Estimates for ideal, clean interfaces

We ran surrogate r2SCAN+rVV10 on an orthorhombic YGe3(010)/anti-ThCr2Si2-type Gd2BiO2(103) stack and found that its work of separation W_sep is 1.7 J m-2.
We ran surrogate r2SCAN+rVV10 on a cubic V3Si(110)/monoclinic BiO2(111) stack (remark: this method failed a lab check: work of separation) and found that its work of separation W_sep is 6.94 J m-2.
We ran surrogate r2SCAN+rVV10 on a tetragonal Sr2Nb5O9(001)/cubic Co2MnSi(110) stack and found that its work of separation W_sep is 1.73 J m-2.
We ran surrogate r2SCAN+rVV10 on a cubic YMg(100)/hexagonal Tb(10-10) stack and found that its work of separation W_sep is 2 J m-2.
When a tetragonal Hf2Si(101)/tetragonal VNi3(101) stack is calculated with surrogate r2SCAN+rVV10, the work of separation W_sep is 4.86 J m-2.
We ran surrogate r2SCAN+rVV10 on Pnma FeB(110) on I4/mmm Ba2PbO4(001) (remark: this method failed a lab check: work of separation) and found that its work of separation W_sep is 1.28 J m-2.
We ran surrogate r2SCAN+rVV10 on a cubic YPd3(111)/spinel ZnCr2O4(111) stack (remark: this method failed a lab check: work of separation) and found that its work of separation W_sep is 2.33 J m-2.
We ran surrogate r2SCAN+rVV10 on a tetragonal FePd(001)/orthorhombic Pd7Se4(010) stack and found that its work of separation W_sep is 3.19 J m-2.